Estimates for ideal, clean interfaces

ML-predicted r2SCAN+rVV10 run on interface between Ce (111) and SiC (110) (zinc blende structure) (remark: this method failed its lab check) finished: interfacial cleavage energy = 3.27 J/m2
ML-predicted r2SCAN+rVV10 run on I4/mmm TiAl3(001) on P63/mmc CuS(0001) finished: work of separation (WoS) = 2.84 J/m2
ML-predicted r2SCAN+rVV10 run on AlB2-type YSi2 (10-11) grown on Pd3S (001) finished: work of separation (WoS) = 2.66 J/m2
ML-predicted r2SCAN+rVV10 run on TaNi2 (110) grown on CdP2 (100) (remark: this method failed a lab check: work of separation) finished: work of separation (WoS) = 2.01 J/m2
ML-predicted r2SCAN+rVV10 run on BaS3 (100) grown on CaGa2As2 (11-20) finished: work of separation (WoS) = 0.91 J/m2
ML-predicted r2SCAN+rVV10 run on interface between RuAl (110) and YVO4 (100) (zircon type) (remark: this method failed a lab check: a work of adhesion's change between two substrates) finished: interfacial cleavage energy = 0.95 J/m2
ML-predicted r2SCAN+rVV10 run on TiSi2 (001) [Fddd] grown on YPt3 (110) finished: work of separation (WoS) = 4.55 J/m2
ML-predicted r2SCAN+rVV10 run on MnAl (201) grown on Th3Sb4 (110) (remark: this method failed a lab check: work of separation) finished: work of separation (WoS) = 2.12 J/m2